Machine-learning estimates, not calculations

ML-estimated HSE06 run on HfO2 in Pca21, S on O's site next to interstitial Cr finished: charge-conserving binding energy for S_O(0) + Cr_i(-1) → S_O–Cr_i(-1) = 0.62 eV